Pt3NiSi (P213, No. 198), (111) surface by ML-RPBE => adsorption energy of C by RPBE 2.34 eV
Sr2GaPt (Fm-3m, No. 225), (110) surface by ML-RPBE => adsorption energy of H by RPBE -0.41 eV
AuSb2 (gold diantimonide) (P-3m1, No. 164), (0001) surface by ML-RPBE => adsorption energy of O by RPBE 1.30 eV
Ba2HoTaO6 (barium holmium tantalate) (I4/m, No. 87), (100) surface by an ML model of the study of adsorption in HSE06 (starting from r2SCAN's structures) => adsorption energy of CO by HSE06 -0.60 eV
Ti5Ta2C3 (R-3m, No. 166), (0001) surface by an ML model of the study of adsorption in HSE06+D4 (starting from r2SCAN's structures) => adsorption energy of H by HSE06+D4 -1.63 eV
Co24Ni25Ru16 (R-3m, No. 166), (0001) surface by ML-RPBE => adsorption energy of Cl by RPBE -0.81 eV
Y2RhPt (Pmc21, No. 26), (100) surface by ML-RPBE => adsorption energy of COOH by RPBE -1.82 eV
BaGa2 (P6/mmm, No. 191), (0001) surface by ML-r2SCAN meta-GGA => adsorption energy of H by r2SCAN -0.53 eV
Mn2NbMo2 (I4/mmm, No. 139), (114) surface by ML-RPBE => adsorption energy of CO by RPBE -1.89 eV
Fe10Co4Ni3B7 (P4/mbm, No. 127), (201) surface by ML-RPBE => adsorption energy of S by RPBE -1.99 eV
LaVN2 (P4/mmm, No. 123), (110) surface by ML-BEEF-vdW, on RPBE's structures => adsorption energy of OH by BEEF-vdW -1.60 eV
ZrGa3 (I4/mmm, No. 139), (301) surface by ML-r2SCAN meta-GGA => adsorption energy of H by r2SCAN -0.27 eV
Ti6N5 (C2/m), (131) surface by ML-RPBE => adsorption energy of H by RPBE -0.41 eV
YNiZn3 (P21/m), (103) surface by ML-RPBE => adsorption energy of O by RPBE -1.41 eV
Zr6Al5Cr2Cd3Ga2 (P4/mmm, No. 123), (101) surface by ML-BEEF-vdW, on RPBE's structures => adsorption energy of H by BEEF-vdW -0.81 eV
Mn3Ir (Pmmm), (100) surface by ML-RPBE => adsorption energy of S by RPBE -2.10 eV
MgIr4Sn6 (I-42m, No. 121), (110) surface by ML-RPBE => adsorption energy of OH by RPBE -0.51 eV
CaAu3Ga2 (C2/m), (111) surface by ML-r2SCAN meta-GGA => adsorption energy of H2O by r2SCAN -0.80 eV
PrB2S2 (P4/mbm, No. 127), (001) surface by ML-RPBE => adsorption energy of H by RPBE 0.19 eV
GaSbS (Pm, No. 6), (010) surface by ML-r2SCAN meta-GGA => adsorption energy of N by r2SCAN 1.24 eV
MgPa2O6 (C2/c), (112) surface by an ML model of the study of adsorption in HSE06+D4 (starting from r2SCAN's structures) => adsorption energy of C by HSE06+D4 4.78 eV
Ta2V4O15 (P4/n, No. 85), (111) surface by an ML model of the study of adsorption in HSE06+D4 (starting from r2SCAN's structures) => adsorption energy of S by HSE06+D4 0.71 eV
Nb5Sb4 (I4/m), (110) surface by ML-RPBE => adsorption energy of H by RPBE 0.23 eV
ScTh2PN2S (R3m), (11-20) surface by ML-r2SCAN meta-GGA => adsorption energy of H by r2SCAN -0.42 eV